Calculated results with some random noise added

approximate HSE06 gives Ca on Zr's site next to Cl on O's site in monoclinic ZrO2 (P21/c) (remark: the host may rearrange around Ca_Zr–Cl_O(+2); a lower state of Ca_Zr–Cl_O(+2) may be missing; the host may rearrange around Ca_Zr(0)) a binding energy E<sub>b</sub> ((Ca<sub>Zr</sub>–Cl<sub>O</sub>)<sup>2+</sup> formed from Ca<sub>Zr</sub><sup>0</sup> + Cl<sub>O</sub><sup>2+</sup>, positive means attraction) of 1.21 eV.
approximate HSE06 gives Y on Hf's site next to Y on Zr's site in HfZrO4 (Pc) (an ordered alloy) (remark: the host may rearrange around Y_Hf–Y_Zr(+2); the host may rearrange around Y_Hf(+1); the host may rearrange around Y_Zr(+1)) a binding energy E<sub>b</sub> (Fermi level at the host's own trapped hole's level, positive means attraction) of 0.78 eV.
approximate HSE06 gives the complex formed by a scandium dopant on a silicon site and a carbon self-interstitial in 4H-SiC a binding energy E<sub>b</sub> ((Sc<sub>Si</sub>–C<sub>i</sub>)<sup>0</sup> formed from Sc<sub>Si</sub><sup>-</sup> + C<sub>i</sub><sup>+</sup>, positive means attraction) of 0.65 eV.
approximate HSE06 gives the complex formed by a boron dopant on a gallium site and a silicon dopant on a gallium site in hexagonal GaN a binding energy E<sub>b</sub> ((B<sub>Ga</sub>–Si<sub>Ga</sub>)<sup>+</sup> formed from B<sub>Ga</sub><sup>0</sup> + Si<sub>Ga</sub><sup>+</sup>, positive means attraction) of 0.15 eV.
approximate HSE06 gives the complex formed by an aluminum dopant on a zinc site and a missing zinc atom in wurtzite ZnO (P6<sub>3</sub>mc) a binding energy E<sub>b</sub> (E<sub>F</sub> = E<sub>v</sub> + E<sub>g</sub>/2, positive means attraction) of 1.47 eV.
approximate HSE06 gives the complex formed by a beryllium dopant on a gallium site and a hafnium dopant on a gallium site in monoclinic Ga<sub>2</sub>O<sub>3</sub> a binding energy E<sub>b</sub> (n-type limit, E<sub>F</sub> = E<sub>c</sub>, positive means attraction) of 0.54 eV.
approximate HSE06 predicts that F on O's site next to a vacancy of O in bixbyite In2O3 (Ia-3) has a binding energy E<sub>b</sub> (n-type limit, E<sub>F</sub> = E<sub>c</sub>, positive means attraction) of 0.06 eV.
approximate HSE06 gives Cl on O's site next to Ge on Al's site in alpha-Al2O3 (R-3c) a binding energy E<sub>b</sub> ((Cl<sub>O</sub>–Ge<sub>Al</sub>)<sup>0</sup> formed from Cl<sub>O</sub><sup>+</sup> + Ge<sub>Al</sub><sup>-</sup>, positive means attraction) of 0.87 eV.
approximate HSE06 gives the complex formed by a sulfur dopant on a nitrogen site and a titanium dopant on an aluminum site in wurtzite AlN (P6<sub>3</sub>mc) a binding energy E<sub>b</sub> ((S<sub>N</sub>–Ti<sub>Al</sub>)<sup>+</sup> formed from S<sub>N</sub><sup>+</sup> + Ti<sub>Al</sub><sup>0</sup>, positive means attraction) of 0.39 eV.
approximate HSE06 predicts that the complex formed by a tin dopant on an indium site and a zinc dopant on an indium site in ZB InP has a binding energy E<sub>b</sub> (p-type limit, E<sub>F</sub> = E<sub>v</sub>, positive means attraction) of 0.52 eV.
approximate HSE06 predicts that Ge on Si's site next to interstitial Cu in alpha-quartz SiO2 (P3221) has a binding energy E<sub>b</sub> (p-type limit, E<sub>F</sub> = E<sub>v</sub>, positive means attraction) of 0.09 eV.
approximate HSE06 gives the complex formed by a fluorine dopant on an oxygen site and a missing titanium atom in anatase TiO<sub>2</sub> (I4<sub>1</sub>/amd) a binding energy E<sub>b</sub> (n-type limit, E<sub>F</sub> = E<sub>c</sub>, positive means attraction) of 0.67 eV.